# A fitted model's guesses (not calculations)

ML-r2SCAN run on tetragonal Ca4SmMg21Al4Ni15 [P4/mmm] finished: least unscreened plasma energy over polarisations = 2.61 eV
ML-r2SCAN run on tetragonal Pr2PdGa4Sn2 [I4/mmm] finished: least unscreened plasma energy over polarisations = 3.71 eV
ML-r2SCAN+rVV10 run on tetragonal Mg2Zn3Bi2P2 [I-4m2] finished: least unscreened plasma energy over polarisations = 0.75 eV
ML-r2SCAN run on orthorhombic BaAl7CoRu [Pmma] finished: least unscreened plasma energy over polarisations = 2.59 eV
ML-r2SCAN run on monoclinic Ir3Sn2Si2 [C2/m] finished: least unscreened plasma energy over polarisations = 3.30 eV
ML-r2SCAN run on orthorhombic ZrNiAu [Cmcm] finished: least unscreened plasma energy over polarisations = 3.58 eV
ML-r2SCAN+rVV10 run on monoclinic MnNbS4 [P2/m] finished: least unscreened plasma energy over polarisations = 1.10 eV
ML-r2SCAN run on Sr2Au6ZnGe [R-3m] finished: least unscreened plasma energy over polarisations = 3.49 eV
ML-r2SCAN+rVV10 run on tetragonal Ba2Au4GeSb3 [P-4m2] finished: least unscreened plasma energy over polarisations = 2.65 eV
ML-r2SCAN run on hexagonal ZrAuAl [P6_3mc] finished: least unscreened plasma energy over polarisations = 1.59 eV
ML-r2SCAN run on PdGe3Ga2 [Cmmm] finished: least unscreened plasma energy over polarisations = 3.96 eV
ML-r2SCAN run on rhombohedral NdYMg2Sn2 [R3m] finished: least unscreened plasma energy over polarisations = 2.25 eV
ML-r2SCAN run on orthorhombic NbGaO [Cmcm] finished: least unscreened plasma energy over polarisations = 2.00 eV
ML-r2SCAN run on cubic HfScB6Pd15 [P-43m] finished: least unscreened plasma energy over polarisations = 2.68 eV
ML-r2SCAN run on Mn2CS [P63/mmc] finished: least unscreened plasma energy over polarisations = 1.46 eV
ML-r2SCAN run on orthorhombic CrNbCuAl [Pmmm] finished: least unscreened plasma energy over polarisations = 3.47 eV